Approximate values: calculated results with some random noise added.

Question: For Al replacing Ga or In at the interface of In0.25Ga0.75N grown on GaN(0001) (0.71×10¹⁴ per cm²), what is the band offset shift (In0.25Ga0.75N − GaN) in approximate r2SCAN? Answer: about 0.0 eV.
Method: approximate HSE06; property: (2-/3-) CTL above the VBM; structure: a fluorine interstitial next to magnesium at the silicon position in quartz (SiO2) (P3221) (remark: Mg_Si–F_i(-3) may not be converged; Mg_Si–F_i can rearrange into a lower defect); value: about 4.3 eV.
Going by approximate r2SCAN, the energy change on moving the dopant from the main interface site to the N site in the sixth atomic layer on the GaN side for substitutional O on the N site at the In0.25Ga0.75N/GaN(0001) interface (2.85×10¹⁴ per cm²) should be about 0.4 eV.
The predicted grain boundary segregation energy per defect for a Σ5(310) grain boundary in Mo with C in hole 1 and O in hole 2 and C for its tight atom, using approximate r2SCAN (Ansatz, on a learned potential's structure, grain ang: 15, mesh ang: 32, relaxed ang: 10), is -1.97 eV.
System: Ta0.6Al0.4O2.1 on top of InGaAs2 (remark: a learned potential made the glass; this method failed its lab check); functional: approximate r2SCAN with hybrid band edges; electron tunneling barrier: about 2.57 eV.
Within approximate r2SCAN+rVV10 with HSE06 band edges, the conduction band offset (MoS2 relative to PbI2) for MoS2 on PbI2 comes to 0.02 eV.
The entry for an InxGa1−xP (x = 0.125)/Al0.625Ga0.375As0.125P0.875 heterostructure, pseudomorphic on GaP(001) records the approximate HSE06 + spin-orbit coupling conduction band offset (Al0.625Ga0.375As0.125P0.875 relative to In0.125Ga0.875P) as about -0.40 eV.
For the bulk-to-interface segregation energy ΔE_seg (Si0.5Ge0.5 bulk reference) of Zn replacing Ge or Si at the interface between Si0.5Ge0.5 and the Si(111) substrate (0.65×10¹⁴ per cm²) (remark: the alloy is an ordered stand-in), approximate r2SCAN yields about -0.02 eV.
For Ti_i diffusion in GaAs (+1 charge state, unpaired electrons: 3), the migration energy (E_m) for three-dimensional transport at the approximate r2SCAN level of theory is about 1.71 eV.
In this work, the (2+/1+) CTL below the CBM for In on Ga's site next to a vacancy of N in wurtzite GaN (P63mc) at the approximate HSE06 level is 3.56 eV.
Question: For a vacancy of B next to interstitial H in h-BN (P63/mmc) (remark: v_B can rearrange into a lower defect), what is the binding energy E_b (isolated defects minus complex) for V_B^{1-} + H_i^{1-} ⇌ (V_B-H_i)^{2-} in approximate PBE0? Answer: 4.32 eV.
[approximate HSE06] The binding energy E_b (isolated defects minus complex) for neutral pair from neutral constituents for Be on Si's site next to Ti on Si's site in 4H-SiC (P63mc) is about -0.3 eV.
